MgPSeS2 (space group C2/m, No. 12) by ML-r2SCAN and r2SCAN+rVV10 -> ε_∞ 5.10